# Properties predicted by machine learning for known or invented materials (not calculations)

ML-r²SCAN with HSE06 band edges gives PtGe on ZnS(001) (remark: this method failed a lab check) an n-type Schottky barrier of 1.62 eV. ML-r²SCAN predicts that a neutral vacancy on the molybdenum sublattice in Dy5Mo(BO3)6 in P-1 (Mo-rich conditions) has a formation energy E_f of 3.22 eV. ML-r²SCAN predicts that a (111)-oriented surface of Sr6CBi2 in Fm-3m has an electron work function of 2.79 eV. ML-r²SCAN gives a-CoNiRhP (atomic ratio Co:Ni:Rh:P = 47:33:10:10) (remark: a learned potential made the glass) an energy of formation of -0.01 eV/atom. ML-r²SCAN+rVV10 with HSE06 band edges predicts that the rhodium(111) [Fm-3m]/carbon(111) [Fd-3m] interface, coincidence cell 2 (remark: this method failed a lab check) has an n-type Schottky barrier of 4.41 eV. ML-r²SCAN predicts that Np2H2TeS in P-3m1 (at 300 K) has an isotope-pure lattice thermal conductivity (LTC) of 6.4 W/m-K. ML-HSE gives Ba2CdS3 in C2 a predicted bandgap energy of 3.15 eV. an ML model of a dielectric-dependent hybrid+SOC gives the interface of BaxSr1−xHfO3 (x = 0.5) with Ba0.5Sr0.5Zr0.75Sn0.25O3 (substrate: La0.5Bi0.5In0.5Y0.5O3(001)) (remark: this method failed a lab check) a CBO (Ba0.5Sr0.5Zr0.75Sn0.25O3 − Ba0.5Sr0.5HfO3) of -0.10 eV. ML-r²SCAN with HSE06 band edges gives YIn3 on AlGaAs2(110) (remark: this method failed a lab check) an n-type Schottky barrier of 0.84 eV. ML-r²SCAN predicts that Sc5Ag4Zn in P4/mmm has a modulus of rigidity of 37.2 GPa. ML-r²SCAN+rVV10 gives non-crystalline AlGeAsSe (atomic ratio Al:Ge:As:Se = 17:29:5:49) (remark: a learned potential made the glass) an energy of formation of -0.41 eV/atom. ML-r²SCAN gives Sr2SiO4 in Pnma an average linear thermal expansivity at T = 300 K of 7.7 ppm/°C. ML-r²SCAN gives a (11-26)-oriented surface of Ba3Mn2RuO9 in R-3m a surface formation energy of 0.99 J/m². ML-r²SCAN predicts that the (51-2) surface of Sc3Ti3N5 in C2/m has an electron work function of 2.77 eV. ML-GGA-PBEsol gives Ca2Ag3Sn2Rh3Pb2 in P21/m a modulus of rigidity of 24.9 GPa. ML-GW (G0W0 from HSE06) predicts that KNa2PS4 in P-421c has a predicted bandgap energy of 4.87 eV. ML-r²SCAN predicts that tungsten carbide in contact with gallium arsenide (100) has a specific interfacial energy of 2.70 J/m². ML-r²SCAN gives non-crystalline Al22.6Si8.4La7.3O61.7 (remark: a learned potential made the glass) a predicted band gap E_g including band-tail states of 4.27 eV. an ML model of the study of a defect (r²SCAN+rVV10, against HSE06's band edges, with one trapped carrier's self-interaction removed) predicts that carbon substituting for selenium in MgZnSe2 in Pmn21 (remark: further charges may be stable) has a defect formation energy (DFE) with E_F at the center of the band gap, under defect-favoring growth conditions of 3.68 eV. ML-r²SCAN gives ScCu2Ga in contact with gallium arsenide (100) a specific interfacial energy of 0.11 J/m². ML-r²SCAN+D3 predicts that amorphous As26Ge37Se28Ga9 (remark: a learned potential made the glass) has a ΔE_f of -0.10 eV/atom. ML-r²SCAN predicts that a (0001)-oriented surface of Ag4Cd2C3 in R-3m has an electron work function of 4.37 eV. ML-HSE gives BaAgYS3 in Pnma a predicted bandgap energy of 2.45 eV. ML-HSE gives barium substituting for nitrogen in Sr2GaGeN in P21/m (remark: further charges may be stable) a (1+/0) charge transition level above the VBM of 0.38 eV.